Values estimated by a neural network for real and hypothetical materials:

Calculations on melt-quenched amorphous 65.4TiO₂-28.2Ta₂O₅-6.4ZrO₂ (mol%) with ML-r2SCAN+rVV10 (remark: a learned potential made the glass) yield a density of 5.93 g/cm³.
Calculations on melt-quenched amorphous As₂₆Se₅₄Te₉S₁₁ with ML-r2SCAN+rVV10 (remark: a learned potential made the glass) yield a density of 4.32 g/cm³.
With ML-r2SCAN+rVV10, we obtain for melt-quenched amorphous Hf₀.₈₂La₀.₁₂Y₀.₀₆O₁.₂₉₆N₀.₄₀₉ (remark: a learned potential made the glass) a density of 9.02 g/cm³.
With ML-DFT-r2SCAN, we obtain for a-Cu₇₈La₁₆Ni₆ (remark: a learned potential made the glass) a density of 8.03 g/cm³.
Calculations on a-Co₅₃Si₂₂In₁₉Y₆ with ML-DFT-r2SCAN (remark: a learned potential made the glass) yield a density of 7.44 g/cm³.
With ML-r2SCAN+rVV10, we obtain for a-Ga₁₆Ge₁₇Ba₆₇ (remark: a learned potential made the glass) a density of 4.69 g/cm³.
Calculations on melt-quenched amorphous P₂₉Ag₃₆Se₃₅ with ML-r2SCAN+rVV10 (remark: a learned potential made the glass) yield a density of 5.78 g/cm³.
Calculations on melt-quenched amorphous Si₀.₈₂Sc₀.₁₈O₁.₁₂N₀.₅₂₇ with ML-r2SCAN+rVV10 (remark: a learned potential made the glass) yield a density of 2.79 g/cm³.
Calculations on melt-quenched amorphous 71PbO-29Al₂O₃ (mol%) with ML-r2SCAN+rVV10 (remark: a learned potential made the glass) yield a density of 6.48 g/cm³.
With ML-r2SCAN+rVV10, we obtain for melt-quenched amorphous Ge₂₉Te₅₅Se₁₆ (remark: a learned potential made the glass) a density of 5.15 g/cm³.
Calculations on melt-quenched amorphous 38.9In₂O₃-48.6GeO₂-12.5HfO₂ (mol%) with ML-r2SCAN+rVV10 (remark: a learned potential made the glass) yield a density of 6.30 g/cm³.
Calculations on amorphous Al46Sc32Pt22 oxynitride with 30% N with ML-r2SCAN+rVV10 (remark: a learned potential made the glass) yield a density of 4.98 g/cm³.
With ML-r2SCAN+rVV10, we obtain for amorphous Pb49Hf24Ta20Co7 oxide (remark: a learned potential made the glass) a density of 8.39 g/cm³.
Calculations on melt-quenched amorphous Al₀.₆₅Lu₀.₃₅O₀.₆N₀.₆ with ML-r2SCAN+rVV10 (remark: a learned potential made the glass) yield a density of 5.79 g/cm³.
Calculations on melt-quenched amorphous 75.4B₂O₃-19.3GeO₂-5.3SiO₂ (mol%) with ML-r2SCAN+rVV10 (remark: a learned potential made the glass) yield a density of 2.14 g/cm³.
With ML-DFT-r2SCAN, we obtain for melt-quenched amorphous Fe₁₇Co₃₀B₃₁Si₂₂ (remark: a learned potential made the glass) a density of 6.57 g/cm³.